Machine-learning estimates for materials that may not exist (not calculations):

ML-r2SCAN meta-GGA run on amorphous SiO2-SrO-Ta2O5 (29.5 mol% SrO and 13.6 mol% Ta2O5, balance SiO2) (remark: a learned potential made the glass) finished: predicted bandgap energy with band tails included = 4.04 eV
ML-r2SCAN+D3 run on amorphous Ge19Sb7S53Te21 (remark: a learned potential made the glass) finished: predicted E_gap (excl. tail states) = 1.65 eV
ML-HSE06 hybrid DFT run on amorphous As17Ge24Te59 (remark: a learned potential made the glass) finished: predicted E_gap (excl. tail states) = 1.31 eV
ML-r2SCAN meta-GGA run on amorphous Si75Mg25 oxynitride with 10% N (remark: a learned potential made the glass) finished: predicted bandgap energy with band tails included = 3.85 eV
ML-HSE06 hybrid DFT run on amorphous Sb83Al17 oxynitride with 40% N (remark: a learned potential made the glass) finished: predicted bandgap energy with band tails included = 2.57 eV
ML-HSE06 hybrid DFT run on amorphous Ge39Sr37Ta24 oxynitride with 32% N (remark: a learned potential made the glass) finished: predicted bandgap energy with band tails included = 3.68 eV
ML-HSE06 hybrid DFT run on amorphous SiO2-TiO2-Y2O3-Sc2O3 (38.9 mol% TiO2, 7.8 mol% Y2O3 and 3.3 mol% Sc2O3, balance SiO2) (remark: a learned potential made the glass) finished: predicted bandgap energy with band tails included = 4.54 eV
ML-HSE06 hybrid DFT run on amorphous As9Se91 (remark: a learned potential made the glass) finished: predicted E_gap (excl. tail states) = 2.19 eV
ML-r2SCAN meta-GGA run on amorphous La43Te39Sc18 oxide (remark: a learned potential made the glass) finished: predicted bandgap energy with band tails included = 3.06 eV
ML-r2SCAN meta-GGA run on amorphous Y2O3/MgO-doped SiO2 (19 mol% Y2O3 and 4.8 mol% MgO) (remark: a learned potential made the glass) finished: predicted bandgap energy with band tails included = 4.70 eV
ML-r2SCAN+D3 run on amorphous Al18Sb9Se32Te41 (remark: a learned potential made the glass) finished: predicted E_gap (excl. tail states) = 1.18 eV
ML-HSE06 hybrid DFT run on amorphous SiO2-Al2O3-Y2O3 (31.5 mol% Al2O3 and 5.5 mol% Y2O3, balance SiO2) (remark: a learned potential made the glass) finished: predicted bandgap energy with band tails included = 5.68 eV
ML-r2SCAN meta-GGA run on amorphous Al54Mg46 oxynitride with 39% N (remark: a learned potential made the glass) finished: predicted bandgap energy with band tails included = 2.49 eV
ML-HSE06 hybrid DFT run on amorphous Si0.63Sr0.37OxNy (N/(N+O) = 0.37) (remark: a learned potential made the glass) finished: predicted bandgap energy with band tails included = 4.06 eV
ML-r2SCAN+D3 run on amorphous Se81Si13Te6 (remark: a learned potential made the glass) finished: predicted E_gap (excl. tail states) = 1.66 eV
ML-HSE06 hybrid DFT run on amorphous Ge20S19Se61 (remark: a learned potential made the glass) finished: predicted E_gap (excl. tail states) = 2.54 eV